ML estimates for possibly hypothetical materials (not calculations)

ML-r²SCAN shifted to the HSE06 gap run on Ag1 S1 Se1 Tl1 (space group #9) finished: refractive index n (λ = 589 nm) = 3.06
ML-r2SCAN run on Ca2 P1 Rh2 Sb1 (space group #26) finished: interband contribution to ε2 at 1.25 eV = 16.1
ML-r²SCAN+U run on Al1 O14 P4 Ti2 (space group #15) finished: me*[001] = 10.3 m_e
ML-r2SCAN run on Hf2Au2InSb (space group I-42d) finished: max. coupling kt² = 0.14 %